Estimates from a network trained on simulations for materials that may not exist (not calculations):

ML-r2SCAN+rVV10 run on Cd₇ZnS₈ (F-43m) finished: direction-averaged coefficient of linear thermal expansion (CLTE) at 300 K = 4.1 10⁻⁶/K
ML-HSE06 + SOC run on interface of In₀.₁₈₇₅Al₀.₁₂₅Ga₀.₆₈₇₅As₀.₁₂₅P₀.₈₇₅ with In₀.₆₈₇₅Al₀.₃₁₂₅As₀.₀₆₂₅P₀.₉₃₇₅ on In₀.₃₇₅Al₀.₆₂₅As(001) (remark: this method failed a lab check) finished: band offset VBM(first layer) − VBM(second layer) = 0.33 eV
ML-r2SCAN+rVV10 run on 2L-Ga₃Se₂ (remark: this method failed a lab check) finished: reversible work of separation per unit interface area = 0.305 J/m2
ML-r2SCAN+rVV10 run on amorphous Sb12Sc8S80 (remark: a learned potential made the glass) finished: mass density = 2.77 g/cm3
ML-r2SCAN with HSE06 band edges run on LiMgInF₆ (P321), Li-on-Mg antisite defect (remark: further charges may be stable) finished: transition level ε(+/0) measured from the VBM = 1.09 eV
ML-r2SCAN+rVV10 with HSE06 band edges run on gadolinium oxide (110) [Ia-3]/calcium dialuminate (11-1) [C2/c] interface (remark: 4f levels left out) finished: band offset VBM(film) − VBM(substrate) = 0.18 eV
ML-r2SCAN+rVV10 run on Tl₂YP₂S₇ (C2/c) finished: predicted electronic band gap = 2.49 eV
ML-r2SCAN run on SiB3AsRu4Au3 (P4/nmm), (101) surface finished: surface energy per unit area = 1.46 J/m2
ML-r2SCAN run on Ni2FeTe4 (C2/m) (remark: without LO-TO splitting) finished: highest Γ-point phonon frequency = 206 cm^-1
ML-r2SCAN+rVV10, without spin-orbit coupling, over all directions run on Mn₃Si₂Te₆ (P-31c) finished: electron band mass = 0.68 m0
ML-r2SCAN run on Fe₅Al₈ (I4/m) finished: plasma frequency = 2.26 eV
ML-r2SCAN run on Ba₃Ir deposited on zirconia (remark: a learned potential made the glass) finished: work of adhesion Wad for rigid separation = 2.58 J/m2
an ML model of the study of adsorption in HSE06 (starting from r2SCAN's structures) run on Mg3Ga5 (Cmmm), (221) surface finished: adsorption energy E_ads of CO calculated with the HSE06 hybrid functional = -0.37 eV
ML-r2SCAN+rVV10 with HSE06 band edges run on GeP (C2/m), As substitutional on P (remark: further charges may be stable) finished: transition level ε(0/-) measured from the VBM = 1.21 eV
ML-r2SCAN+rVV10 run on Ag₂Au₃S₃ (C2) finished: modulus of elasticity in shear = 10.4 GPa
ML-HSE06 run on NaTi2Cl6 (C2/m) finished: predicted electronic band gap = 0.93 eV